Estimated by a model fitted to DFT

ZB GaAs, H_i defect paired with Ta substituting for Ga at nearest-neighbour distance by ML-estimated HSE06 => neutral binding energy 1.42 eV
diamond cubic Si (Fd-3m), Ni at an interstitial site and O substituting for Si side by side by surrogate HSE06 => binding energy, neutral complex from neutral partners 0.88 eV
alpha-quartz SiO2 (P3221), F_O-Y_Si pair by surrogate HSE06 (remark: shallow levels aren't counted) => ε(0/-2) − E_V 6.52 eV
wurtzite GaN, P on N's site next to Y on Ga's site by ML-HSE06 => binding energy for P_N(+1) + Y_Ga(0) → P_N–Y_Ga(+1) -0.18 eV
Al2O3 (C2/m), F migration by the interstitial mechanism, θ-phase, charge +1 by ML-r2SCAN => rate-limiting migration barrier 1.38 eV
diamond-cubic Ge, Cu interstitial in the first coordination shell of a vacant Ge site by ML-estimated HSE06 (remark: shallow levels aren't counted) => thermodynamic charge transition level (-1/-2) from the valence band 0.39 eV
4H-SiC, interstitial Cu in the first coordination shell of an extra Cu atom between lattice sites by estimated HSE06 (remark: shallow levels aren't counted) => energy of the +2/0 transition above the valence band top 1.98 eV
monoclinic HfO2, nearest-neighbour pair of one Li atom in an interstitial position and one N atom in an interstitial position by estimated HSE06 => binding energy for E_F pinned at the host's own trapped hole's level -0.15 eV
beta-Ga2O3 (C2/m), Li on Ga's site next to Y on Ga's site by surrogate HSE06 (remark: shallow levels aren't counted) => thermodynamic charge transition level (+1/0) from the valence band 1 eV
SiGe, ordered as zinc blende (the real alloy is random), nearest-neighbor pair of interstitial O and an extra, interstitial N atom by ML-predicted HSE06 (remark: shallow levels aren't counted) => thermodynamic charge transition level (+1/0) from the valence band 0.48 eV
monoclinic ZrO2 (P21/c), tin substituting for zirconium beside silicon on the zirconium site by surrogate HSE06 (remark: shallow levels aren't counted) => transition level above valence band (+1/0) 0.76 eV
wurtzite AlN (P63mc), single As atom replacing N and As at a site normally held by N on neighbouring sites by surrogate HSE06 (remark: shallow levels aren't counted) => energy of the +3/+2 transition above the valence band top 0.29 eV
InP, Se_P with a neighbouring V_P in charge state -2, zinc-blende by ML-predicted HSE06 => migration barrier 2.45 eV